Q: What does ML-DFT-r2SCAN give for non-crystalline S-Se-As (26 at.% Se and 9 at.% As, balance S) (remark: a learned potential made the glass)?
A: The total dielectric constant (electronic + ionic) is 5.92.

Q: What does ML-DFT-r2SCAN give for amorphous Nb92Mo8 oxide (remark: a learned potential made the glass)?
A: The total dielectric constant (electronic + ionic) is 23.9.

Q: What does ML-DFT-r2SCAN give for non-crystalline hafnium aluminum barium oxide (Al/(Hf+Al+Ba) = 0.15, Ba/(Hf+Al+Ba) = 0.12) (remark: a learned potential made the glass)?
A: The total dielectric constant (electronic + ionic) is 16.4.

Task: estimate the ML-DFT-r2SCAN result for amorphous Ge18P16Si12Te54 (remark: a learned potential made the glass).
Answer: total dielectric constant (electronic + ionic) 20.3

Task: estimate the ML-DFT-r2SCAN result for non-crystalline hafnium titanium tantalum oxide (Ti/(Hf+Ti+Ta) = 0.27, Ta/(Hf+Ti+Ta) = 0.26) (remark: a learned potential made the glass).
Answer: total dielectric constant (electronic + ionic) 21.0

Q: What does ML-DFT-r2SCAN give for non-crystalline Si-H-Ti-O (33 at.% H, 25 at.% Ti and 7 at.% O, balance Si, density 2.348 g/cm³) (remark: a learned potential made the glass)?
A: The total dielectric constant (electronic + ionic) is 16.7.

Task: estimate the ML-DFT-r2SCAN result for non-crystalline titanium yttrium zirconium silicon oxide (Y/(Ti+Y+Zr+Si) = 0.25, Zr/(Ti+Y+Zr+Si) = 0.23, Si/(Ti+Y+Zr+Si) = 0.18) (remark: a learned potential made the glass).
Answer: total dielectric constant (electronic + ionic) 18.7

Q: What does ML-DFT-r2SCAN give for amorphous B63Bi37 oxynitride with 6% N (remark: a learned potential made the glass)?
A: The total dielectric constant (electronic + ionic) is 13.1.

Q: What does ML-DFT-r2SCAN give for amorphous Ge29Se47Te24 (remark: a learned potential made the glass)?
A: The total dielectric constant (electronic + ionic) is 11.9.

Q: What does ML-DFT-r2SCAN give for non-crystalline ITZO (In:Sn:Zn = 70:24:6) (remark: a learned potential made the glass)?
A: The total dielectric constant (electronic + ionic) is 15.8.

Q: What does ML-DFT-r2SCAN give for non-crystalline indium zinc zirconium oxide (Zn/(In+Zn+Zr) = 0.27, Zr/(In+Zn+Zr) = 0.12) (remark: a learned potential made the glass)?
A: The total dielectric constant (electronic + ionic) is 16.7.

Q: What does ML-DFT-r2SCAN give for non-crystalline silicon aluminum lanthanum boron oxide (Al/(Si+Al+La+B) = 0.19, La/(Si+Al+La+B) = 0.17, B/(Si+Al+La+B) = 0.03) (remark: a learned potential made the glass)?
A: The total dielectric constant (electronic + ionic) is 7.43.

Q: What does ML-DFT-r2SCAN give for amorphous La61Si22Hf17 oxynitride with 29% N (remark: a learned potential made the glass)?
A: The total dielectric constant (electronic + ionic) is 22.2.

Task: estimate the ML-DFT-r2SCAN result for amorphous As65Ta20Y15 oxynitride with 22% N (remark: a learned potential made the glass).
Answer: total dielectric constant (electronic + ionic) 14.4

Task: estimate the ML-DFT-r2SCAN result for amorphous Si73N17Nb10 oxynitride with 27% N (remark: a learned potential made the glass).
Answer: total dielectric constant (electronic + ionic) 7.01

Q: What does ML-DFT-r2SCAN give for non-crystalline silicon germanium magnesium oxide (Ge/(Si+Ge+Mg) = 0.18, Mg/(Si+Ge+Mg) = 0.09) (remark: a learned potential made the glass)?
A: The total dielectric constant (electronic + ionic) is 4.63.